Estimates, from a fitted model

Columns: ML-estimated enthalpy of formation [eV/at.]; ML-estimated volume per atom [Å³/atom]; ML-estimated Debye temperature [K]; ML-estimated shear modulus [gigapascals]
Sr$_{2}$GeO$_{4}$, -2.86, 15.02, 401, 43.7
H$_{5}$ReN$_{4}$, -0.03, 10.12, 279, 11.6
In2K3, -0.18, 42.3, 148, 5.8
EuBr$_{3}$, -2.03, 30.1, 149, 11.0
Nb$_{4.02}$Ta$_{0.75}$Te$_{4}$, -0.47, 22.8, 232, 37.9
Ba2Nb2S7, -1.62, 24.3, 246, 20.9
Ba$_{8}$As$_{2}$O$_{13}$, -2.77, 17.37, 297, 35.3
Na2Cd3(ReO3)4, -1.62, 12.15, 382, 65
RuAl$_{3}$, -0.53, 15.44, 485, 79
Mg5Cd3, -0.09, 21.7, 268, 19.9
PtNiO$_{3}$, -0.90, 10.34, 413, 82
AlI$_{2}$, -0.71, 40.5, 114, 5.4
ReO$_{4}$, -1.37, 15.72, 179, 10.5
Na10Ga3F19, -3.07, 12.35, 415, 25.6
TaPb, 0.09, 22.3, 192, 49.3
Nb$_{0.8244}$Ta$_{0.0916}$B$_{2}$, -0.72, 8.94, 812, 219
Cu$_{2}$FGa, -0.83, 12.81, 273, 29.0
Li$_{1.5}$K$_{0.5}$WO$_{3}$, -2.18, 10.55, 433, 66
Ga$_{13}$K, -0.09, 20.2, 266, 25.6
NiH$_{2}$, 0.01, 5.85, 589, 60
Na$_{2}$Rh$_{3}$I$_{2}$, -0.56, 24.1, 176, 16.9
CeC, -0.47, 18.91, 286, 40.4
Rb2NaTbCl6, -2.44, 30.0, 197, 10.6
CsClF$_{2}$ [R-3m], -1.85, 23.1, 151, 6.7